compound & method & remark & electron barrier [eV] \\
\hline
Sn(100) (I4₁/amd)/BaNiO₃(101̄0) (P6₃/mmc) & ML-r2SCAN+rVV10 with HSE06 band edges & this method failed a lab check & 0.66 \\
Fm-3m Co2MnAl(110) on Fm-3m Cs2SnCl6(110) & ML-r2SCAN+rVV10 with HSE06 band edges & this method failed a lab check & 0.27 \\
Fm-3m TaN(100) on Fm-3m Li2Se(110) & ML-r2SCAN+rVV10 with HSE06 band edges & this method failed a lab check & 1.07 \\
ScB$_{12}$ (100)/rhombohedral GeTe (11$\bar{2}$0) interface & ML-r2SCAN+rVV10 with HSE06 band edges & this method failed a lab check & 0.64 \\
Co$_{2}$FeSi (110)/P (010) interface & ML-r2SCAN+rVV10 with HSE06 band edges & this method failed a lab check & 0.26 \\
P42/mnm TaO2(100) on C2/c Ta2O5(100) & ML-r2SCAN+rVV10 with HSE06 band edges & this method failed a lab check & 0.55 \\
Pt (100)/cubic BaTiO$_{3}$ (100) interface & ML-r2SCAN+rVV10 with HSE06 band edges & this method failed a lab check & 0.51 \\
ZrSi$_{2}$ (001)/SrCO$_{3}$ (100) interface & ML-r2SCAN+rVV10 with HSE06 band edges & this method failed a lab check & 2.46 \\
YB$_{2}$ (10$\bar{1}$0)/CdTe (110) interface & ML-r2SCAN+rVV10 with HSE06 band edges & this method failed a lab check & 0.22 \\
SrHg (110)/SrS (100) interface, coincidence cell 2 & ML-r2SCAN+rVV10 with HSE06 band edges & this method failed a lab check & 0.45 \\
Ti$_{5}$Si$_{3}$ (0001)/B$_{6}$P (0001) interface & ML-r2SCAN+rVV10 with HSE06 band edges & this method failed a lab check & 0.94 \\
Pm-3m CuAu3(111) on Fddd RuGa2(001) & ML-r2SCAN+rVV10 with HSE06 band edges & this method failed a lab check & 0.82 \\
SmRh (110)/Ba$_{3}$In$_{2}$O$_{6}$ (001) interface & ML-r2SCAN+rVV10 with HSE06 band edges & this method failed a lab check; 4f levels left out & -0.44 \\
Pm-3m MgAg(110) on P-3m1 La2O3(0001), fit 3 & ML-r2SCAN+rVV10 with HSE06 band edges & this method failed a lab check & 1.58 \\
P63/mmc PtSn(10-11) on P63/mmc InSe(0001) & ML-r2SCAN+rVV10 with HSE06 band edges & this method failed a lab check & -0.03 \\
Pm-3m LaCd(111) on I-42d AgAlSe2(110) & ML-r2SCAN+rVV10 with HSE06 band edges & this method failed a lab check & 0.42 \\